amorphous Zr-Sr-Mg-O-N (cation ratio Zr:Sr:Mg = 81:13:6, N/(N+O) = 0.17); ML-r2SCAN (remark: a learned potential made the glass); static dielectric constant ε0: 23
amorphous Ta0.45W0.28B0.27Ox; ML-r2SCAN (remark: a learned potential made the glass); static dielectric constant ε0: 12
amorphous Ga–As–Te–Se (18 at.% Ga, 18 at.% As, 30 at.% Te and 34 at.% Se); ML-r2SCAN (remark: a learned potential made the glass); static dielectric constant ε0: 18
amorphous Y–C–N (63 at.% Y, 6 at.% C and 31 at.% N, mass density 2.203 g cm⁻³); ML-r2SCAN (remark: a learned potential made the glass); static dielectric constant ε0: 17
amorphous Ta0.5Ba0.41Sr0.09Ox; ML-r2SCAN (remark: a learned potential made the glass); static dielectric constant ε0: 14
amorphous Si0.54Ta0.36Hf0.1Ox; ML-r2SCAN (remark: a learned potential made the glass); static dielectric constant ε0: 8
amorphous Ta66La34 oxide; ML-r2SCAN (remark: a learned potential made the glass); static dielectric constant ε0: 20
amorphous Si84Al16 oxynitride with 67% N; ML-r2SCAN (remark: a learned potential made the glass); static dielectric constant ε0: 8